Machine-learning estimates, not calculations

4H-SiC, Si_C–v_C pair
functional: ML-hybrid DFT (HSE06)
remark: shallow levels aren't counted
(-1/-2) thermodynamic transition level above the valence band edge: 2.74 eV

Al2O3 in R-3c, interstitial Ni (Ni_i) diffusion, corundum, q = +3
functional: ML-predicted hybrid DFT (HSE06)
migration barrier: 3.2 eV

low quartz (SiO2), Hf_Si–Fe_i pair
functional: ML-hybrid DFT (HSE06)
remark: shallow levels aren't counted
(+1/0) thermodynamic transition level above the valence band edge: 4.14 eV

MgO, Hf_Mg–Na_i pair
functional: ML-hybrid DFT (HSE06)
E_b for Hf_Mg[+2] + Na_i[+1] -> (Hf_Mg-Na_i)[+3] (positive if bound): -0.86 eV

bixbyite In2O3, C_O–O_i pair
functional: ML-hybrid DFT (HSE06)
remark: shallow levels aren't counted
(+5/+4) thermodynamic transition level above the valence band edge: 0.57 eV

A-type La2O3, P_O–O_i pair
functional: surrogate hybrid DFT (HSE06)
remark: shallow levels aren't counted
(-1/-3) thermodynamic transition level above the valence band edge: 3.36 eV

AlN, As_N–B_Al pair
functional: estimated hybrid DFT (HSE06)
remark: shallow levels aren't counted
(+1/0) thermodynamic transition level above the valence band edge: 1.46 eV

NiSi2 in Fm-3m, Si-vacancy-assisted migration of Si-site Ga, fluorite-type
functional: ML-estimated DFT (r2SCAN)
migration barrier: 1.7 eV

baddeleyite-type HfO2, Ba_Hf–P_Hf pair
functional: ML-predicted hybrid DFT (HSE06)
E_b for neutral pair from neutral constituents (positive if bound): 4.18 eV

zinc-blende ZnSe in F-43m, Ga on Zn's site next to Ni on Zn's site
functional: ML-predicted hybrid DFT (HSE06)
remark: shallow levels aren't counted
(+1/0) thermodynamic transition level above the valence band edge: 1.51 eV

ZnO, Sn_Zn–Ta_Zn pair
functional: ML-predicted hybrid DFT (HSE06)
remark: shallow levels aren't counted
(+2/+1) thermodynamic transition level above the valence band edge: 2.29 eV

ZrHfO4 in Pc, B_Hf–N_O pair, compositionally ordered alloy
functional: surrogate hybrid DFT (HSE06)
remark: shallow levels aren't counted
(-2/-4) thermodynamic transition level above the valence band edge: 5.51 eV

GaN, Li_i–Na_i pair
functional: estimated hybrid DFT (HSE06)
E_b for Fermi level at the conduction band minimum (positive if bound): -0.29 eV

WSe2 in P63/mmc, interstitial Hf (Hf_i) diffusion, bulk 2H, q = +4
functional: estimated hybrid DFT (HSE06)
migration barrier: 1.69 eV

hexagonal BN, As_B–F_N pair
functional: estimated hybrid DFT (HSE06)
E_b for Fermi level in the middle of the gap (positive if bound): 3.08 eV

2H-WS2, O_S–Cr_i pair
functional: estimated hybrid DFT (HSE06)
E_b for O_S[0] + Cr_i[+2] -> (O_S-Cr_i)[+2] (positive if bound): 0.05 eV

zinc-blende GaAs in F-43m, Cl on As's site next to Lu on Ga's site
functional: ML-estimated hybrid DFT (HSE06)
remark: shallow levels aren't counted
(+1/0) thermodynamic transition level above the valence band edge: 0.92 eV

rutile TiO2 in P42/mnm, Ga_Ti–Co_i pair
functional: surrogate hybrid DFT (HSE06)
E_b for Ga_Ti[0] + Co_i[+3] -> (Ga_Ti-Co_i)[+3] (positive if bound): 0.45 eV

Si, F_i–Ni_i pair
functional: estimated hybrid DFT (HSE06)
remark: shallow levels aren't counted
(+1/-1) thermodynamic transition level above the valence band edge: 0.73 eV

C in Fd-3m, C-vacancy-assisted migration of C-site Ag, diamond-cubic, q = -1
functional: ML-estimated DFT (r2SCAN)
migration barrier: 9.61 eV

GeO2 in P42/mnm, interstitial Pt (Pt_i) diffusion, rutile, q = +2
functional: ML-predicted hybrid DFT (HSE06)
migration barrier: 1.27 eV

beta-Ga2O3, B_Ga–F_i pair
functional: surrogate hybrid DFT (HSE06)
E_b for B_Ga[0] + F_i[0] -> (B_Ga-F_i)[0] (positive if bound): 0.69 eV

β-Si3N4, I_N–Y_Si pair
functional: ML-estimated hybrid DFT (HSE06)
E_b for I_N[+2] + Y_Si[0] -> (I_N-Y_Si)[+2] (positive if bound): 1.33 eV

sinoite (Si2N2O), Ge_Si–Be_i pair
functional: ML-predicted hybrid DFT (HSE06)
E_b for Fermi level at the valence band maximum (positive if bound): 0.25 eV

monoclinic ZrO2 in P21/c, K_Zr–Sb_Zr pair
functional: estimated hybrid DFT (HSE06)
E_b for K_Zr[-1] + Sb_Zr[+1] -> (K_Zr-Sb_Zr)[0] (positive if bound): 0.73 eV

Ge in Fd-3m, P migration by the interstitial mechanism, diamond-cubic, charge +1
functional: ML-DFT (r2SCAN)
migration barrier: 0.53 eV

AlAs in F-43m, W migration by the vacancy mechanism, zinc-blende, on Al's site, paired with a vacancy of Al, charge -2
functional: surrogate DFT (r2SCAN)
migration barrier: 2.27 eV

zinc-blende GaSb in F-43m, As on Sb's site next to Fe on Ga's site
functional: surrogate hybrid DFT (HSE06)
E_b for As_Sb[0] + Fe_Ga[-1] -> (As_Sb-Fe_Ga)[-1] (positive if bound): 0.14 eV